Estimates from a network trained on simulations for real and hypothetical materials

Formula & Space group & Method & Electron density of states mass [m_e] \\
\hline
ZnCrGeF6 & Cc & ML-r2SCAN+U & 1.68 \\
orthorhombic calcium selenite (CaSeO3) & Pnma & ML-r²SCAN & 3.8 \\
K2PuI5 & Pnma & ML-r2SCAN+U & 11.6 \\
triclinic C7H10FN3O3Se & P-1 & ML-r2SCAN+rVV10 & 6.4 \\
monoclinic Ca10Cu9Te6SO39 & Cc & ML-r²SCAN & 6.8 \\
tetragonal Rb2SrGeO4 & I-4 & ML-r²SCAN & 0.42 \\
TlLaO3 & P63cm & ML-r²SCAN & 0.43 \\
monoclinic Ba3NaHf2O9 & C2/m & ML-r2SCAN+U & 4.2 \\
La2CoCuI2O12 & C2 & ML-r²SCAN & 4.7 \\
Ba2Ca2Sb2S & I4/mmm & ML-r2SCAN+rVV10 & 0.36 \\
orthorhombic Li3YRh2O6 & Pna2_1 & ML-r²SCAN & 5.3 \\
rhombohedral CaTi(SO4)3 & R3c & ML-r²SCAN & 11.7 \\
hexagonal BaBe2Si2O7 & P-62c & ML-r²SCAN & 0.49 \\
triclinic Th12H12P2O16Yb2 & P-1 & ML-r2SCAN+rVV10 & 7.9 \\
MgP4O12 & P21 & ML-r2SCAN+U & 8.4 \\
trigonal C16H8F4I2Se2O2 & P31c & ML-r2SCAN+rVV10 & 5.1 \\
C13H16AgFN2 & P-1 & ML-r2SCAN+rVV10 & 5.8 \\
monoclinic Na2CrTcO6 & P2_1/c & ML-r2SCAN+U & 1.59 \\
Fe2As(PO4)3 & C2/c & ML-r2SCAN+U & 14.0 \\
C16H15FN2OS & P-1 & ML-r2SCAN+rVV10 & 6.5 \\
monoclinic barium zirconium selenide (BaZrSe3) & C2/c & ML-r²SCAN & 0.62 \\
Ba2ScSbO6 & Cm & ML-r2SCAN+rVV10 & 0.63 \\
orthorhombic Zn3OF11 & Aea2 & ML-r2SCAN+U+rVV10 & 10.3 \\
Ca2NdTaO6 & Fdd2 & ML-r²SCAN & 2.60 \\
cubic Fr2LiEuF6 & Fm-3m & ML-r2SCAN+rVV10 & 11.8 \\
rhombohedral ClScO2 & R-3m & ML-r²SCAN & 1.63 \\
triclinic Sr14H19CrNO2S2 & P-1 & ML-r2SCAN+rVV10 & 2.51 \\
monoclinic Li3B4O6N & Cc & ML-r²SCAN & 0.74 \\
C8H14CdBr2N6O2 & P-1 & ML-r2SCAN+rVV10 & 6.7 \\
orthorhombic Fr2MgH4 & Pnma & ML-r²SCAN & 0.95 \\
triclinic Y3Ho3Er3Lu3Si2O22 & P-1 & ML-r²SCAN & 0.54 \\
monoclinic C8H5MnO3 & P2_1/c & ML-r2SCAN+rVV10 & 8.7 \\